Machine-learning estimates, not calculations

Task: estimate the surrogate r2SCAN+rVV10 result for a film of Pd3Te2(110) (Cmcm) on MgGeO3(11-1) (C2/c) (remark: this method failed a lab check: work of separation).
Answer: work of separation W_sep 0.85 J m-2

Q: What does surrogate r2SCAN+rVV10 give for Al(111) deposited on NaCl(110) (rock salt structure) (remark: this method failed a lab check: a work of adhesion's change between two substrates)?
A: The work of separation W_sep is 0.35 J m-2.

Q: What does surrogate r2SCAN+rVV10 give for Fm-3m LiBr(100) on Cmm2 V2MoO8(010)?
A: The work of separation W_sep is 0.4 J m-2.

Q: What does surrogate r2SCAN+rVV10 give for a film of CrB(021) (Cmcm) on FeAl3Si2(100) (Pbcn)?
A: The work of separation W_sep is 4.44 J m-2.

Q: What does surrogate r2SCAN+rVV10 give for a film of LaSeF(10-12) (P63/mmc) on Sb2Te3(0001) (R-3m)?
A: The work of separation W_sep is 0.4 J m-2.

Task: estimate the surrogate r2SCAN+rVV10 result for Cmce Ga(001) on Fm-3m Co2MnSi(110).
Answer: work of separation W_sep 2.66 J m-2

Task: estimate the surrogate r2SCAN+rVV10 result for a film of Pd(110) (Fm-3m) on VNi3(101) (I4/mmm).
Answer: work of separation W_sep 5.79 J m-2

Task: estimate the surrogate r2SCAN+rVV10 result for a film of CoSi(100) (P213) on ZrTe3(001) (P21/m).
Answer: work of separation W_sep 1.13 J m-2

Q: What does surrogate r2SCAN+rVV10 give for I4/mmm Gd2BiO2(103) on I41/amd ScPO4(110) (remark: this method failed a lab check: work of separation)?
A: The work of separation W_sep is 0.91 J m-2.

Task: estimate the surrogate r2SCAN+rVV10 result for Bi(0001) deposited on N-terminated Ti3AlN(001) (antiperovskite structure) (remark: this method has passed no lab check, and failed one on pairs that react).
Answer: work of separation W_sep 1.45 J m-2

Q: What does surrogate r2SCAN+rVV10 give for a film of Mo5Si3(101) (I4/mcm) on LaCd(111) (Pm-3m)?
A: The work of separation W_sep is 2.93 J m-2.

Task: estimate the surrogate r2SCAN+rVV10 result for a film of Nb5N6(10-12) (P63/mcm) on Th(100) (Fm-3m).
Answer: work of separation W_sep 3.02 J m-2

Q: What does surrogate r2SCAN+rVV10 give for Fm-3m Cu(110) on C2/c CaAl4O7(100) (remark: this method failed a lab check: work of separation)?
A: The work of separation W_sep is 0.86 J m-2.

Task: estimate the surrogate r2SCAN+rVV10 result for a film of Al(110) (Fm-3m) on SnF3(110) (Fm-3m) (remark: this method failed a lab check: work of separation).
Answer: work of separation W_sep 1.78 J m-2

Q: What does surrogate r2SCAN+rVV10 give for a film of NbPd3(112) (I4/mmm) on AcH2(111) (Fm-3m)?
A: The work of separation W_sep is 2.57 J m-2.

Task: estimate the surrogate r2SCAN+rVV10 result for a film of Sr3Ti2O7(001) (I4/mmm) on SrZn2As2(10-11) (P-3m1).
Answer: work of separation W_sep 0.56 J m-2

Q: What does surrogate r2SCAN+rVV10 give for a film of SrTl(110) (Pm-3m) on MoP(10-10) (P-6m2)?
A: The work of separation W_sep is 2.15 J m-2.

Q: What does surrogate r2SCAN+rVV10 give for a film of NbB(010) (Cmcm) on Hf3Te2(001) (I4/mmm)?
A: The work of separation W_sep is 1.77 J m-2.

Q: What does surrogate r2SCAN+rVV10 give for a film of Cu6Sn5(110) (C2/c) on ScPt3(100) (Pm-3m)?
A: The work of separation W_sep is 3.42 J m-2.

Q: What does surrogate r2SCAN+rVV10 give for a film of Mo2N(101) (I41/amd) on Li(110) (Im-3m)?
A: The work of separation W_sep is 2.56 J m-2.

Q: What does surrogate r2SCAN+rVV10 give for I41/amd YSi2(001) on Pm-3m VIr3(111)?
A: The work of separation W_sep is 3.97 J m-2.

Q: What does surrogate r2SCAN+rVV10 give for a film of Au(100) (Fm-3m) on Cu3Al(021) (Pmmn)?
A: The work of separation W_sep is 2.77 J m-2.

Task: estimate the surrogate r2SCAN+rVV10 result for a film of PtSi(100) (Pnma) on CaSnO3(01-12) (R-3) (remark: this method failed a lab check: work of separation).
Answer: work of separation W_sep 1.7 J m-2

Task: estimate the surrogate r2SCAN+rVV10 result for P63/mmc CuS(0001) on P63mc ZnS(10-10) [4H polytype] (remark: this method failed a lab check: work of separation).
Answer: work of separation W_sep 1.12 J m-2

Q: What does surrogate r2SCAN+rVV10 give for a film of SrH2(100) (Pnma) on Bi4Ge3O12(100) (I-43d)?
A: The work of separation W_sep is 1.03 J m-2.

Q: What does surrogate r2SCAN+rVV10 give for a film of Ni(111) (Fm-3m) on Ag2BaS2(10-11) (P-3m1) (remark: this method failed a lab check: work of separation)?
A: The work of separation W_sep is 1.4 J m-2.

Q: What does surrogate r2SCAN+rVV10 give for a film of Ni(111) (Fm-3m) on SrMg2N2(0001) (P-3m1) (remark: this method failed a lab check: work of separation)?
A: The work of separation W_sep is 1.61 J m-2.

Task: estimate the surrogate r2SCAN+rVV10 result for a film of Ge(100) (Fd-3m) on MgGeAs2(001) (I-42d).
Answer: work of separation W_sep 1.45 J m-2

Q: What does surrogate r2SCAN+rVV10 give for a film of Mo2N(001) (I41/amd) on Ho(0001) (P63/mmc)?
A: The work of separation W_sep is 3.49 J m-2.

Task: estimate the surrogate r2SCAN+rVV10 result for a film of LaTaO4(001) (P21/c) on CaSnO3(100) (Pnma).
Answer: work of separation W_sep 1.6 J m-2

Task: estimate the surrogate r2SCAN+rVV10 result for a film of ScSi(010) (Cmcm) on MoO2(010) (P21/c).
Answer: work of separation W_sep 2.13 J m-2

Q: What does surrogate r2SCAN+rVV10 give for Mg(0001) deposited on CaTiO3(100) (orthorhombic perovskite structure) (remark: this method failed a lab check: a work of adhesion's change between two substrates)?
A: The work of separation W_sep is 0.92 J m-2.